formula; symmetry; theory; remark; result
amorphous 83.5Ta2O5–16.5MgO (mol%); -; an ML model of a learned potential; -; dens. 6.09 g cm⁻³
K2AsP2; Fmmm; ML-HSE06; -; predicted energy gap 1.15 eV
CsEuBr3; Pnma; ML-r²SCAN and r²SCAN+rVV10; -; ion-clamped dielectric constant 3.07
V2MoO8(010) covered by InN(11-20); -; ML-r²SCAN+rVV10; this method failed a lab check; work of separation (WoS) 1.48 J/m2
KRb2Y2Sc4F21; P-1; ML-r²SCAN+U and HSE06; -; low-frequency dielectric constant 8.2
AlGaN2(000-1)–PdSi interface; -; ML-r²SCAN with HSE06 band edges; this method failed a lab check; barrier height Φ_Bn 1.86 eV
In dissolved in Cu at 450 K; -; ML-r2SCAN; -; grain-boundary segregation free energy ΔG_seg -0.57 eV
TiN(001)/BaF2(110); -; ML-r²SCAN+rVV10 with HSE06 band edges; -; barrier height Φ_Bn 1.92 eV